# Output of a DFT surrogate for known or invented materials

We ran ML-r2SCAN + spin-orbit coupling on K$_{2}$Ge$_{2}$Se$_{5}$ in C2/c and found that its valence spin splitting is 0.00 meV.

We ran ML-r2SCAN meta-GGA on LaY$_{7}$InCo$_{10}$Ru$_{2}$ in P6$_{3}$/mmc and found that its plasmonic quality −ε1/ε2 at 633 nm is 0.05.

We ran ML-r2SCAN and HSE06 on Ca3Zn2O4Cl2 in I4/mmm and found that its strongest infrared line is 293 cm-1.

When YCrCl3 in P-1 is calculated with ML-HSE06 hybrid DFT, the predicted least direct gap is 2.08 eV.

When Pmn2$_{1}$ tungsten ditelluride (001) deposited on Pmc2$_{1}$ AlInN$_{2}$(010) [wurtzite (10-10)] is calculated with ML-r2SCAN+rVV10 with HSE06 band edges (remark: this method failed a lab check), the hole barrier is 1.16 eV.

When ordered Ba$_{0.5}$Ca$_{1.5}$Si in Pmc2$_{1}$ is calculated with ML-r2SCAN meta-GGA, the Poisson ratio is 0.249.

When LaYGa$_{2}$Se$_{6}$ in P2$_{1}$/m is calculated with ML-r2SCAN+rVV10, the predicted gap slope with log volume is 0.96 eV.

We ran ML-r2SCAN meta-GGA on Cd$_{4}$SiSe$_{6}$ in Cc and found that its hole density of states mass is 1.73 m_e.

We ran ML-r2SCAN meta-GGA on La$_{5}$NiSb$_{5}$Rh$_{8}$ in P$\bar{4}$2m and found that its largest atomic moment is 0.75 μB.

When Dy3S2Cl5 in Pnma is calculated with ML-r2SCAN meta-GGA, the hole mass (along c) is 2.48 m_e.

We ran ML-r2SCAN meta-GGA on SrSbSe$_{2}$I in P2$_{1}$/m and found that its r2SCAN gap without the coupling is 1.54 eV.

When Rb$_{2}$NaRh$_{3}$F$_{12}$ in R$\bar{3}$m is calculated with ML-r2SCAN meta-GGA, the r2SCAN gap without the coupling is 1.55 eV.

When RhTiTaO$_{6}$ in P4$_{2}$nm is calculated with ML-r2SCAN+U shifted to the HSE06 gap, the Abbe number is 13.4.

When ordered SrSn$_{0.5}$Si$_{0.5}$P$_{2}$ in I$\bar{4}$2m is calculated with ML-r2SCAN+rVV10, the density is 3.90 g/cm³.

We ran ML-r2SCAN meta-GGA on Yb$_{6}$ReO$_{12}$ in R$\bar{3}$ and found that its electron mass (in the ab plane) is 23.7 m_e.

We ran ML-DD-RSH-CAM on Ac$_{Sc}$ in CaSc$_{2}$S$_{4}$ in Pnma (remark: further charges may be stable) and found that its transition level below conduction band (+1/0) is 2.38 eV.

We ran ML-r2SCAN+U on Ni$_{3}$Mo$_{2}$O$_{6}$ in C2/m and found that its Curie Weiss temperature is -354 K.

When H$_{18}$C$_{20}$BrO$_{5}$F$_{3}$ in Cc is calculated with ML-r2SCAN+rVV10, the distance to the next valence band is 0.004 eV.

When Ba$_{3}$Ti$_{2}$ReO$_{6}$(BO$_{3}$)$_{2}$ in Ima2 is calculated with ML-r2SCAN meta-GGA, the distance to the next conduction band of its spin is 0.12 eV.

We ran ML-r2SCAN meta-GGA on Mn3Bi2Sb4W3N12 in Cmmm and found that its largest atomic moment is 3.78 μB.

We ran ML-r2SCAN meta-GGA on a (101)-oriented surface of BaMgO$_{2}$ in Pnma and found that its predicted gap at face is 2.62 eV.

When LaInRuP2 in I-4m2 is calculated with ML-r2SCAN meta-GGA, the interband ε2 (1.25 eV) is 23.4.

We ran ML-r2SCAN+rVV10 on Sr$_{5}$Li$_{2}$F$_{5}$ in C2/m and found that its hydrostatic bulk modulus is 38 GPa.

We ran ML-r2SCAN meta-GGA on NaCo₂AgS₈ in P2/m, monoclinic and found that its states at Fermi level is 0.242 per eV per atom.

We ran ML-r2SCAN meta-GGA on La$_{3}$LiZn in C2/m and found that its transverse sound speed is 1.69 km/s.

When Zr$_{3}$Cu$_{2}$GeSe$_{2}$S$_{7}$ in P$\bar{1}$ (temp. 300 K) is calculated with ML-r2SCAN meta-GGA, the lattice thermal conductivity is 2.42 W/(m K).

When the In$_{0.1875}$Ga$_{0.8125}$P$_{0.1875}$Sb$_{0.8125}$/ZnSe$_{1-x}$Te$_{x}$ (x = 0.625) heterojunction (substrate: In$_{0.3125}$Ga$_{0.6875}$Sb(110)) is calculated with ML-HSE06 + spin-orbit coupling, the predicted second layer's gap is 1.02 eV.

We ran ML-r2SCAN shifted to the HSE06 gap on Ca$_{2}$LaV$_{3}$O$_{11}$ in P2$_{1}$/c and found that its direct absorption at 589 nm is 0.0 per μm.

We ran ML-r2SCAN shifted to the HSE06 gap + spin-orbit coupling on MgBi2Te2Se2 in P31m and found that its refractive index at 589 nm (along c) is 4.81.

We ran ML-r2SCAN meta-GGA on Sc$_{3}$Fe$_{3}$P$_{10}$O$_{34}$ in P2$_{1}$ and found that its largest longitudinal g is 17 mV m/N.

We ran ML-r2SCAN meta-GGA on triclinic Sr₂CuTeO₆ in P1̄, No. 2 (T/K = 300) and found that its median lifetime (heat carriers) is 2.76 ps.

We ran ML-r2SCAN+U on MnScZrO$_{5}$ in P$\bar{1}$ and found that its predicted least direct gap is 1.61 eV.